crystal & space group & system & theory & remark & result \\
\hline
CdS(000$\bar{1}$) covered by LaCu$_2$ & - & - & ML-r²SCAN with HSE06 band edges & this method failed a lab check & Φ$_{Bn}$ -0.05 eV \\
(301)-oriented monoclinic C$_{20}$H$_{15}$NS surface & P2$_1$ & from the bulk band edges & ML-DFT-r2SCAN & - & ionisation energy 5.14 eV \\
AgAlTe2 & I-42d & In on Al's site & ML-r²SCAN+rVV10 with HSE06 band edges & further charges may be stable & (0/1-) defect level above the top of the valence band 2.00 eV \\
a-Si$_{0.71}$Zr$_{0.14}$P$_{0.08}$La$_{0.07}$O$_2$ & - & - & ML-r²SCAN+rVV10 & a learned potential made the glass & formation energy E$_f$ -3.06 eV per atom \\
Sn(100) contact to 1L-α-In$_2$Se$_3$ (octahedral In down) & - & - & ML-r²SCAN+rVV10 & - & work of adhesion W$_{adh}$ for rigid separation 0.46 J m-2 \\
Hg0.3125Zn0.6875S0.75Se0.25/Cd0.125Mg0.875S on GaAs(001) & - & - & ML-HSE06 with spin–orbit coupling & this method failed a lab check & valence-band edge of Hg$_{0.3125}$Zn$_{0.6875}$S$_{0.75}$Se$_{0.25}$ above that of Cd$_{0.125}$Mg$_{0.875}$S 1.22 eV \\
2L-NbOsS$_4$ & - & - & ML-r²SCAN+rVV10 & this method failed a lab check & energy per unit area required to separate the layers 0.370 J m-2 \\
(100)-oriented tetragonal Co$_4$Si$_7$Zr$_4$ surface & I4/mmm & - & ML-DFT-r2SCAN & - & hydrogen adsorption energy calculated with the r²SCAN functional -1.19 eV \\
CaGaCu4SnRh4 & Cm & - & ML-DFT-r2SCAN & - & heat of formation -0.30 eV per atom \\
(321)-oriented tetragonal CuNi$_3$O$_4$ surface & I4/mcm & from the bulk band edges & ML-DFT-HSE06 & - & ionisation energy 5.42 eV \\
cubic AsSSb$_2$ & F$\bar{4}$3m & - & ML-r²SCAN+rVV10 & - & heat of formation 0.08 eV per atom \\
(101)-oriented orthorhombic CaCuMgSe$_4$V surface & Pnma & - & ML-r²SCAN+rVV10 & - & specific surface energy 0.64 J m-2 \\
Ca2NiN2 & I4/mmm & (110) surface & ML-r²SCAN+rVV10 & - & ionisation energy 3.92 eV \\
La3InTe6 & Cmc21 & - & ML-DFT-r2SCAN & - & predicted E$_g$ 1.34 eV \\
largely disordered Tl in contact with Al$_2$O$_3$, with 2 interfacial O atoms per nm² & - & - & ML-DFT-r2SCAN & a learned potential made the glass; this method failed a lab check & effective metal work function 4.51 eV \\
amorphous SiO2/HfO2 with an oxide layer of 75% Ho and 25% Be & - & - & ML-DFT-r2SCAN & a learned potential made the glass; this method failed a lab check; the HfO2 is largely crystalline & ΔV$_{th}$ -0.279 V \\